According to ML-r2SCAN, the Pt(Sr) alloy at 650 K has a free energy of grain boundary segregation of -1.49 eV.
According to ML-r2SCAN+rVV10, I41/a CaWO4(001) on Fm-3m TiC(100) (remark: this method failed a lab check) has an ideal work of separation of 0.98 J m-2.
According to ML-DD-r2SCANH with spin-orbit coupling, orthorhombic BaCeAgSe2S (Cmcm) has an estimated band gap E_g of 2.25 eV.
According to ML-r2SCAN+rVV10, Pm-3m LaAlO3(110) on Pmmn Cu3Ge(001) (remark: this method failed a lab check) has an ideal work of separation of 1.13 J m-2.
At the ML-r2SCAN+U level, monoclinic Be3Pu2O7 (C2/m) shows an estimated band gap E_g of 1.40 eV.
According to ML-HSE06, the Cl_S defect in spinel MgIn2S4 (remark: further charges may be stable) has a charge-state transition level (0/+1) referenced to the VBM of 2.73 eV.
According to ML-r2SCAN, the (0001) hexagonal Y3MgSn2 surface (P-62m) has a work function Φ of 3.00 eV.
According to ML-HSE06 + SOC, the interface of AlN with CdxZn1−xO (x = 0.25) on ZnO(10−10) (remark: this method failed a lab check) has an E_c(Cd0.25Zn0.75O) - E_c(AlN) of -1.58 eV.
According to ML-PBEsol + SOC, tetragonal YZnGe2 (P4/nmm) has a ρ(300 K) of 34.5 μΩ·cm.
According to ML-r2SCAN, the (0001) hexagonal Yb2Fe3O7 surface (P6_3/mmc) has a F adsorption energy (r2SCAN) of -1.39 eV.
At the ML-r2SCAN+rVV10 level, orthorhombic KH2PO4 (Fdd2) shows a compression modulus of 34.8 GPa.
At the ML-r2SCAN+rVV10 level, monoclinic BaYIn6Pd6 (Cm) shows a shear elastic modulus of 29.8 GPa.